A fitted model's guesses (not first-principles results).

ML-r2SCAN+rVV10 gives triclinic B3GeTe2 (space group P-1, No. 2) a G of 27.1 GPa.
ML-r2SCAN gives cubic Li2PdAl (space group F-43m, No. 216) a G of 33.0 GPa.
ML-r2SCAN predicts that hexagonal Zn4Ag18SnSb (space group P63/mmc, No. 194) has a G of 24.6 GPa.
ML-r2SCAN gives Sc4GeS2 (space group Pmmm) a G of 52 GPa.
ML-r2SCAN+rVV10 gives triclinic C15H12ClFN2O4 (space group P1, No. 1) a G of 5.5 GPa.
ML-r2SCAN predicts that orthorhombic TmNiP (space group Pnma, No. 62) has a G of 84 GPa.
ML-r2SCAN+rVV10 gives La3YMg2Si2P8 (space group P-1) a G of 43.6 GPa.
ML-r2SCAN+U predicts that triclinic Ba3CaFeRhS9 (space group P1, No. 1) has a G of 19.9 GPa.
ML-r2SCAN gives tetragonal SrAc2O4 (space group I-42d, No. 122) a G of 44.7 GPa.
ML-r2SCAN+rVV10 predicts that rhombohedral KEuS2 (space group R-3m, No. 166) has a G of 24.8 GPa.
ML-r2SCAN gives monoclinic CsRbKAuPb3Sn (space group Pc, No. 7) a G of 7.0 GPa.
ML-r2SCAN+rVV10 predicts that K3CrS3 (space group C2/m) has a G of 10.7 GPa.